Machine-learning estimates, not calculations

A defect pair of vanadium in an interstitial position and a Te-for-Si substitution in 4H-SiC (P6$_{3}$mc, no. 186) was studied in ML-hybrid DFT (HSE06) (remark: shallow levels aren't counted), where its transition level above valence band (+1/0) equals 2.49 eV.
A defect pair of K in an interstitial position and a Mg-for-Ga substitution in wurtzite GaN (P6$_{3}$mc, no. 186) was studied in ML-predicted hybrid DFT (HSE06), where its binding energy (positive if they attract) (Mg_Ga(-1) + K_i(+1) → Mg_Ga–K_i(0)) equals 0.67 eV.
A defect pair of Na in an interstitial position and an As-for-O substitution in alpha-quartz GeO$_{2}$ (P3$_{1}$21, no. 152) was studied in ML-estimated hybrid DFT (HSE06), where its binding energy (positive if they attract) (between neutral defects) equals 3.23 eV.
Within ML-DFT (r2SCAN), Zr migration by the interstitial mechanism in Si3N4 (P63/m) (β-phase, charge +1) is found to have a migration barrier of 0.92 eV.
A defect pair of a Si-for-O substitution and a Be-for-Hf substitution in monoclinic HfO$_{2}$ was studied in ML-hybrid DFT (HSE06), where its binding energy (positive if they attract) (Be_Hf(-2) + Si_O(+2) → Be_Hf–Si_O(0)) equals 3.76 eV.
Within ML-estimated hybrid DFT (HSE06), diffusion of Al-site Sr via Al vacancies in zinc-blende AlAs (F$\bar{4}$3m, no. 216) (q=-4) is found to have a migration barrier of 2.27 eV.
Within ML-hybrid DFT (HSE06), a defect pair of a vacant O site and a Ta-for-Zr substitution in HfZrO$_{4}$ (hafnium zirconium oxide) (Pc, no. 7) (alloy in an ordered configuration) (remark: shallow levels aren't counted) is found to have a transition level above valence band (+1/0) of 4.55 eV.
A defect pair of a Sc-for-Si substitution and a B-for-Si substitution in alpha-quartz SiO$_{2}$ was studied in ML-hybrid DFT (HSE06) (remark: shallow levels aren't counted), where its transition level above valence band (0/-1) equals 1.93 eV.
Within surrogate hybrid DFT (HSE06), Re migration by the interstitial mechanism in Al2O3 (R-3c) (corundum, charge +3) is found to have a migration barrier of 3.78 eV.
S on N's site next to interstitial vanadium (V, which isn't a vacancy) in wurtzite AlN (P63mc) was studied in estimated hybrid DFT (HSE06), where its binding energy (positive if they attract) (S_N(+1) + vanadium_i(0) → S_N–vanadium_i(+1)) equals 0.39 eV.
Within surrogate hybrid DFT (HSE06), a defect pair of a Cd-for-Si substitution and a Ba-for-Si substitution in HfSiO$_{4}$ (I4$_{1}$/amd, no. 141) is found to have a binding energy (positive if they attract) (Ba_Si(0) + Cd_Si(-2) → Ba_Si–Cd_Si(-2)) of 0.69 eV.
A defect pair of a Sb-for-Ga substitution and an Ag-for-Ga substitution in monoclinic Ga$_{2}$O$_{3}$ was studied in estimated hybrid DFT (HSE06) (remark: shallow levels aren't counted), where its transition level above valence band (+1/0) equals 1.27 eV.
Within estimated hybrid DFT (HSE06), Re on Ti's site next to a vacancy of O in tetragonal SrTiO3 (I4/mcm) (remark: shallow levels aren't counted) is found to have a transition level above valence band (+2/+1) of 3.16 eV.
Within ML-predicted DFT (r2SCAN), interstitial vanadium diffusion in bulk 2H-MoS$_{2}$ (P6$_{3}$/mmc, no. 194) (q=+1) is found to have a migration barrier of 1.07 eV.
Cu on Ga's site next to P on Ga's site in zinc-blende GaAs (F-43m) was studied in ML-hybrid DFT (HSE06), where its binding energy (positive if they attract) (between neutral defects) equals 2.3 eV.
A defect pair of a Sn-for-In substitution and an Ag-for-In substitution in cubic In$_{2}$O$_{3}$ was studied in ML-hybrid DFT (HSE06), where its binding energy (positive if they attract) (Fermi level at the conduction band's bottom) equals 0.82 eV.
Within ML-hybrid DFT (HSE06), a defect pair of F in an interstitial position and a Pd substitutional in C (Fd$\bar{3}$m, no. 227) is found to have a binding energy (positive if they attract) (Pd_C(-1) + F_i(-1) → Pd_C–F_i(-2)) of 0.02 eV.
Within ML-DFT (r2SCAN), Fe migration by the vacancy mechanism in Ge (Fd-3m) (diamond-cubic, on Ge's site, paired with a vacancy of Ge, charge +1) is found to have a migration barrier of 0.85 eV.
Be on Zn's site next to a vacancy of Zn in zinc-blende ZnSe (F-43m) was studied in ML-hybrid DFT (HSE06) (remark: shallow levels aren't counted), where its transition level above valence band (+1/0) equals 0.02 eV.
A defect pair of a vacant W site and a Hf-for-W substitution in 2H-WS$_{2}$ was studied in ML-predicted hybrid DFT (HSE06), where its binding energy (positive if they attract) (Hf_W(-2) + v_W(-1) → Hf_W–v_W(-3)) equals 0.08 eV.
A defect pair of an Y-for-Zr substitution and a Re-for-Zr substitution in monoclinic ZrO$_{2}$ was studied in surrogate hybrid DFT (HSE06) (remark: shallow levels aren't counted), where its transition level above valence band (+2/+1) equals 2.33 eV.
Within surrogate hybrid DFT (HSE06), a defect pair of vanadium in an interstitial position and a Ga substitutional in c-Si is found to have a binding energy (positive if they attract) (Ga_Si(-1) + vanadium_i(+1) → Ga_Si–vanadium_i(0)) of 0.66 eV.
Within ML-predicted hybrid DFT (HSE06), a defect pair of a Na-for-Si substitution and a Mg-for-Zr substitution in ZrSiO$_{4}$ (I4$_{1}$/amd, no. 141) is found to have a binding energy (positive if they attract) (Mg_Zr(+1) + Na_Si(+1) → Mg_Zr–Na_Si(+2)) of 1.63 eV.
Interstitial In (In$_{i}$) diffusion in rhombohedral LiTaO$_{3}$ (R3c, no. 161) (q=+3) was studied in estimated DFT (r2SCAN), where its migration barrier equals 2.44 eV.